Q: What does ML-r²SCAN give for K5InSe4 in P21/m?
A: The bulk modulus is 16.2 GPa.

Task: estimate the ML-r2SCAN+U result for CuNb2O6 in P222.
Answer: shear modulus 74 GPa

Q: What does ML-r2SCAN+rVV10 give for cubic Al5 Cu1 Te8 in F-43m?
A: The electron effective mass is 0.32 m_e.

Q: What does ML-r2SCAN+rVV10 give for C6H10Cl2N2O in P-1?
A: The electron effective mass is 5.6 m_e.

Task: estimate the ML-PBEsol result for Gd3AtO in C2/c.
Answer: resistivity at 300 K 159 μΩ cm

Q: What does ML-r2SCAN+rVV10 give for β-Co(100) on SrO(100), lattice match 2 (remark: this method failed a lab check)?
A: The work of separation is 0.98 J/m².

Q: What does ML-r2SCAN+U give for BaSrErO3F in P4/nmm?
A: The bulk modulus is 95 GPa.

Q: What does ML-r2SCAN+rVV10 give for amorphous Ir91Hf7Zr2 oxide (remark: a learned potential made the glass)?
A: The formation energy is -1.40 eV/atom.

Q: What does ML-r²SCAN give for amorphous SiO2/HfO2 with an oxide layer of 75% Be and 25% Ga (remark: a learned potential made the glass; this method failed a lab check; the HfO2 is largely crystalline)?
A: The threshold shift is 0.136 V.

Q: What does ML-r2SCAN+rVV10 with HSE06 band edges give for CoPt(101)/InGaO3(0001) (remark: this method failed a lab check)?
A: The electron barrier is 0.36 eV.

Q: What does ML-r²SCAN give for Sr4Y3BRh10 in P4/mmm?
A: The plasma frequency is 4.18 eV.

Q: What does ML-HSE06 give for PbZrO4 in I41/a?
A: The estimated band gap is 2.95 eV.

Q: What does ML-r2SCAN with HSE06's shift give for amorphous Ge25Si29Se46 (remark: a learned potential made the glass; this method failed a lab check)?
A: The estimated Tauc gap is 1.27 eV.

Task: estimate the ML-r²SCAN result for Cu5GeO4(BO3)2 in P21/c.
Answer: hole mass 7.0 m_e

Q: What does ML-r²SCAN give for tetragonal Mo1 Nb14 Rh1 in P4/mmm?
A: The plasma frequency is 6.45 eV.

Q: What does ML-r²SCAN give for PrN in P63mc (remark: without LO-TO splitting)?
A: The highest zone-center phonon is 415 cm-1.

Task: estimate the ML-r2SCAN+rVV10 with HSE06 band edges result for Ni3S2(01-12)/AlInP2(100) [zincblende (110)] (remark: this method failed a lab check).
Answer: electron barrier 1.14 eV

Task: estimate the ML model of the study of adsorption in HSE06+D4 (starting from r2SCAN's structures) result for the (001) face of orthorhombic Co1 Fe1 W1 in Pnma.
Answer: adsorption energy of H by HSE06+D4 -1.02 eV

Q: What does ML-r²SCAN give for cubic Al6 Ba4 O12 Se1 in I-43m (remark: without LO-TO splitting)?
A: The highest zone-center phonon is 933 cm-1.

Q: What does ML-r²SCAN give for hexagonal Ga3 Mg3 Ni5 Rh9 in P6/mmm?
A: The plasma frequency is 3.63 eV.

Task: estimate the ML-r²SCAN result for the (10-10) face of hexagonal C1 Ge3 V5 in P63/mcm.
Answer: work function 4.77 eV

Q: What does ML-r²SCAN give for the (111) surface of MgCdSn2 in Cmcm?
A: The adsorption energy of F by r2SCAN is -1.53 eV.

Q: What does ML-r2SCAN with HSE06 band edges give for fluorine incorporated on the oxygen sublattice in orthorhombic Ca2 Hf1 O4 in Pbam (remark: further charges may be stable)?
A: The transition level above valence band (+1/0) is 5.21 eV.

Task: estimate the ML-r²SCAN result for the (102) face of orthorhombic Fe1 O4 Sb2 in Pnma (from the bulk band edges).
Answer: ionization potential 4.48 eV